Machine-learning estimates, not calculations

We ran surrogate r2SCAN+rVV10 on Ag(111) covered by ZrRh$_{3}$(111) and found that its work of separation is 3.27 J/m².

We ran surrogate r2SCAN+rVV10 on R-3c Ni3C(10-14) on Cmce P(010) (remark: this method failed a lab check: work of separation) and found that its work of separation is 3.14 J/m².

We ran surrogate r2SCAN+rVV10 on TlInS$_{2}$(10-10) covered by SmRh(100) (remark: this method failed a lab check: work of separation) and found that its work of separation is 2.16 J/m².

When Re(0001) on a TiAl-terminated Ti$_{3}$AlC(001) (antiperovskite structure) substrate is calculated with surrogate r2SCAN+rVV10 (remark: this method has passed no lab check, and failed one on pairs that react), the work of separation is 4.02 J/m².

When P3221 CaIr2P2(10-10) on Fm-3m Na2Se(110) is calculated with surrogate r2SCAN+rVV10, the work of separation is 0.94 J/m².

We ran surrogate r2SCAN+rVV10 on Sr(001) on SrHfO3(001) (orthorhombic perovskite structure) (remark: this method failed a lab check: a work of adhesion's change between two substrates) and found that its work of separation is 0.98 J/m².

When SrTa$_{2}$O$_{6}$(100) covered by CoF$_{2}$(100) is calculated with surrogate r2SCAN+rVV10, the work of separation is 1.2 J/m².

When P-6m2 ZrTe(10-10) on C2/c BiO2(100) is calculated with surrogate r2SCAN+rVV10 (remark: this method failed a lab check: work of separation), the work of separation is 0.31 J/m².

We ran surrogate r2SCAN+rVV10 on Fm-3m ThSe(100) on P4/mbm Nb3B2(110) and found that its work of separation is 3.13 J/m².

We ran surrogate r2SCAN+rVV10 on In(101) on W5Si3(101) (W5Si3 structure) (remark: this method has passed no lab check, and failed one on pairs that react) and found that its work of separation is 2.28 J/m².

We ran surrogate r2SCAN+rVV10 on Gd$_{2}$BiO$_{2}$(103) covered by CoSn(0001) and found that its work of separation is 1.75 J/m².

When Fm-3m Ag(111) on P63/mcm Ti5Si3(0001) is calculated with surrogate r2SCAN+rVV10, the work of separation is 2.38 J/m².

We ran surrogate r2SCAN+rVV10 on GaPO$_{4}$(10-10) covered by tetragonal BaTiO$_{3}$(210) and found that its work of separation is 0.86 J/m².

We ran surrogate r2SCAN+rVV10 on AlGaAs$_{2}$(001) [zincblende (100)] covered by YN(100) and found that its work of separation is 1.07 J/m².

When bcc W(100) covered by Li(110) is calculated with surrogate r2SCAN+rVV10, the work of separation is 2.27 J/m².

We ran surrogate r2SCAN+rVV10 on Li(110) covered by PtIn$_{2}$(111) and found that its work of separation is 1.84 J/m².